Machine-learning estimates, not calculations

We ran estimated r²SCAN+rVV10 on TiSi₂ (021) [Cmcm] covered by cubic DyH₂ (110) and found that its interfacial work of separation is 1.88 J/m2. We ran estimated r²SCAN+rVV10 on Pnma SnS(100) on R-3m KBiS2(11-20) and found that its interfacial work of separation is 0.36 J/m2. We ran estimated r²SCAN+rVV10 on Pm-3m TiTc(100) on Fm-3m NaCl(100) (remark: this method failed a lab check: work of separation) and found that its interfacial work of separation is 0.46 J/m2. We ran estimated r²SCAN+rVV10 on SiO₂ (110) [I4̄2d] covered by hexagonal ScB₂ (112̄0) (remark: this method failed a lab check: work of separation) and found that its interfacial work of separation is 2.49 J/m2. When hexagonal SrAgP (0001) covered by γ′-Cu₃Al (100) is calculated with estimated r²SCAN+rVV10 (remark: this method failed a lab check: work of separation), the interfacial work of separation is 1.58 J/m2. We ran estimated r²SCAN+rVV10 on fcc Ag (111) covered by tetragonal MnIr (101) and found that its interfacial work of separation is 2.73 J/m2. We ran estimated r²SCAN+rVV10 on Sr(001) on NiGe(011) (MnP structure) (remark: this method has passed no lab check, and failed one on pairs that react) and found that its interfacial work of separation is 2.05 J/m2. When P6/mmm NbB2(0001) on I4/mmm Mn2Au(110) is calculated with estimated r²SCAN+rVV10, the interfacial work of separation is 3.81 J/m2. When monoclinic Y₂S₃ (101̄) covered by fcc Al (110) is calculated with estimated r²SCAN+rVV10 (remark: this method failed a lab check: work of separation), the interfacial work of separation is 0.65 J/m2. When A15 Cr₃Si (110) covered by orthorhombic PtGe₂ (010) is calculated with estimated r²SCAN+rVV10, the interfacial work of separation is 4.05 J/m2. We ran estimated r²SCAN+rVV10 on P6/mmm TiB2(0001) on Fm-3m CoSi2(110) and found that its interfacial work of separation is 5.15 J/m2. When fcc Au (110) covered by tetragonal Ta₅Si₃ (110) is calculated with estimated r²SCAN+rVV10, the interfacial work of separation is 3.88 J/m2.